A fitted model's guesses:

Calculations on a-SiBZrON (29.8 at.% Si, 4.4 at.% B, 2.2 at.% Zr, 50.3 at.% O and 13.4 at.% N) with ML-r2SCAN+rVV10 (remark: a learned potential made the glass) yield a Young's modulus E of 88 GPa.
Calculations on amorphous indium zinc tungsten silicon oxide (Zn/(In+Zn+W+Si) = 0.33, W/(In+Zn+W+Si) = 0.16, Si/(In+Zn+W+Si) = 0.09) with ML-r2SCAN+rVV10 (remark: a learned potential made the glass) yield a Young's modulus E of 86 GPa.
With ML-r2SCAN+rVV10, we obtain for a-SiZnON (31.2 at.% Si, 6.4 at.% Zn, 50 at.% O and 12.5 at.% N) (remark: a learned potential made the glass) a Young's modulus E of 91 GPa.
With ML-r2SCAN+rVV10, we obtain for a-Hf-Ge-O (cation ratio Hf:Ge = 97:3) (remark: a learned potential made the glass) a Young's modulus E of 150 GPa.
Calculations on a-Sc–B–N–H (16 at.% Sc, 26 at.% B, 45 at.% N and 13 at.% H, 2.616 g/cm3) with ML-r2SCAN+rVV10 (remark: a learned potential made the glass) yield a Young's modulus E of 229 GPa.
With ML-r2SCAN, we obtain for amorphous Ni61B18P21 (remark: a learned potential made the glass; the modulus is about 15% above a fully relaxed glass's) a Young's modulus E of 138 GPa.
With ML-r2SCAN+rVV10, we obtain for a-AlLaSiON (28.1 at.% Al, 10.8 at.% La, 2.5 at.% Si, 49.2 at.% O and 9.4 at.% N) (remark: a learned potential made the glass) a Young's modulus E of 118 GPa.
With ML-r2SCAN+rVV10, we obtain for amorphous titanium lanthanum oxide (La/(Ti+La) = 0.26) (remark: a learned potential made the glass) a Young's modulus E of 108 GPa.